A fitted model's guesses for known or invented materials (not simulated directly)

| Formula | Symmetry | Case | Functional | Remark | Result |
|---|---|---|---|---|---|
| PtAgCl4 | C2/m, no. 12 | - | ML-HSE06 | - | optical permittivity ε_opt 5.31 |
| a-Lu0.5Ba0.5O0.91N0.23/4H-SiC | - | - | ML-r2SCAN with hybrid band edges | a learned potential made the glass; this method failed a lab check | electron tunneling barrier -0.30 eV |
| calcium ferrite-type strontium scandate | - | Zn_Sc defect, optimal growth conditions for forming the defect | ML-r2SCAN with HSE06 band edges | further charges may be stable | ΔH_f (E_F = E_VBM + E_g/2) 0.17 eV |
| Bi | R-3m | dilute Ge solute | ML-r2SCAN+rVV10 | - | heat of solution with respect to the pure elemental solute 0.67 eV |
| In0.25Ga0.75As/In0.0625Al0.9375As on GaSb(001) | - | - | ML-HSE06+SOC | this method failed a lab check | conduction band offset E_c(In0.0625Al0.9375As) − E_c(In0.25Ga0.75As) 0.72 eV |
| a-ZrO2 with a crystalline ScNbC2 overlayer, with 2 O/nm² at the interface | - | - | ML-r²SCAN | a learned potential made the glass; this method failed a lab check | eWF 3.54 eV |
| Ca2Ru2Ga3 | C2/m | - | ML-r²SCAN | - | ΔH_f -0.41 eV per atom |
| Cu3SiS4 | I-42m, no. 121 | - | ML-r²SCAN | - | resistivity ρ at 300 K 47 micro-ohm cm |
| B2Cu2CSb2 | I4/mmm, no. 139 | - | ML-r2SCAN+rVV10 | - | plasma frequency ω_p 4.74 eV |
| Pa2MnAu3 | Imm2 | - | ML-r²SCAN | - | bulk modulus K 123 GPa |
| H3O5Cl | P21/c, no. 14 | - | ML-r2SCAN+rVV10 | - | effective mass of electrons 0.62 m_e |
| β-AlGa0.5In0.5O3/β-AlGaO3, (010) orientation, at the in-plane lattice constant of β-Ga2O3 | - | - | an ML model of a dielectric-dependent hybrid+SOC | this method failed a lab check | conduction band offset E_c(β-AlGaO3) − E_c(β-AlIn0.5Ga0.5O3) 1.06 eV |
| CdGa2S4 | Fd-3m | - | ML-r²SCAN | - | shear modulus 28.5 GPa |
| Ta2O5(100)/SrSi6N8(100) junction | - | - | ML-r2SCAN+rVV10 | this method failed a lab check | work of separation 2.50 J/m2 |
| Ga2MnSrGe | P4/mmm, no. 123 | Mn diffusion via vacancies, path: the easiest | ML-r2SCAN on a learned potential's paths | - | migration energy 1.67 eV |
| Nb(110) on LaPO4(010) (monazite structure) | - | - | ML-r2SCAN+rVV10 | this method failed a lab check | work of separation 0.93 J/m2 |